# Neural-network predictions for possibly hypothetical materials

Compound; Symmetry; Functional; Density [g/cm³]
hexagonal Sc5ZnIn3; P6_3/mcm, hexagonal; ML-r2SCAN; 5.29
Au3Ge4Si; P-62c; ML-r2SCAN; 9.5
monoclinic Rb2SrPbF6; P2_1/c, monoclinic; ML-r2SCAN+U; 4.71
trigonal BaLaCu2Ge2; P-3m1, trigonal; ML-r2SCAN; 6.38